Estimates, from a fitted model

compound | ML-estimated atomic volume [Å³]
ZnGdAsO₄(OAg): 13.35
Ba2Al2SnF12: 14.02
strontium aluminum oxide (Sr₄Al₄O₁₁): 13.64
calcium yttrium fluoride (Ca₂.₁Y₀.₂₆F₀.₉): 28.3
PbSb₅O₇F₃: 16.93
tin platinum oxide (Sn₄Pt₂O) [Fd3̄m]: 20.2
Ba₃Gd₂MnSe₄Te₄: 31.5
zirconium antimonide (ZrSb): 23.9
Pr3Ir9B6Sn2: 14.82
NaFeTaO4: 11.82
Rb₄GeSb₆: 39.6
ReP₇H₅S₂F₂: 16.19
TmAs₅O₁₄: 13.19
Ba2CuS4Cl2O10: 16.54
Cs₂As₄Co₃O₁₄ [P4/n]: 15.92
Ba₂MnSi₂BrO₇: 16.39
CaTe₄O₁₃: 12.42
PdI₀.₁₅Br₂.₈₅ [R3̄]: 28.6
CuH₃Ti₆N₄: 9.37
Be2WTeO7: 12.43
aluminum thallium telluride (Al₂Tl₅Te₆): 32.0
Cs₂BiCl₃F₂: 29.2
CoC₁₉S₂ClO₄F₄: 15.36
holmium aluminum copper oxide (Ho₂Al₄CuO₁₀): 10.19
RhSbAs: 19.31
hafnium manganese boride (HfMnB): 12.45
RbSn2Sb3O12 [R-3]: 14.37
InTe3I9: 42.0
calcium manganese sulfide (CaMnS₂): 21.2
TbAlN: 16.00
La4PdMg: 31.1
Rb4AgH3Se4O16: 16.34